ML estimates for known or invented materials.

formula & symmetry & functional & density of states at the Fermi level [per eV per atom] \\
\hline
BiAg$_{24}$Ac$_{2}$Sr$_{9}$ & #99 & ML-DFT-r2SCAN & 0.393 \\
Al$_{2}$CuRh$_{4}$Ni & #123 & ML-DFT-r2SCAN & 0.428 \\
SnHfTi & #38 & ML-DFT-r2SCAN & 0.557 \\
Al$_{4}$Ga$_{4}$Fe$_{7}$ & #146 & ML-DFT-r2SCAN & 0.444 \\
Pt$_{12}$Ti$_{3}$Sc & #123 & ML-DFT-r2SCAN & 0.288 \\
La$_{2}$CaSi$_{9}$ & #123 & ML-DFT-r2SCAN & 0.460 \\
CdSnMnAsP & P1 & ML-DFT-r2SCAN & 0.137 \\
Pt2Rh9 & C2/m & ML-DFT-r2SCAN & 1.34 \\
Ga$_{3}$In$_{2}$AlMg$_{2}$Ba$_{2}$ & #10 & ML-DFT-r2SCAN & 0.330 \\
Ba2PdMgCu6 & R-3m & ML-DFT-r2SCAN & 0.403 \\
In$_{3}$Cu$_{2}$Zr$_{3}$ & #189 & ML-DFT-r2SCAN & 0.670 \\
Fe15Pd2Pt4 & Pmmm & ML-DFT-r2SCAN & 0.600 \\
In6Co2Ge & Pmn21 & ML-DFT-r2SCAN & 0.376 \\
CoBeCaAs$_{2}$ & #119 & ML-DFT-r2SCAN & 0.281 \\
Ca6Pt2Sc & Immm & ML-DFT-r2SCAN & 0.73 \\
PtGa$_{2}$In & #123 & ML-DFT-r2SCAN & 0.343 \\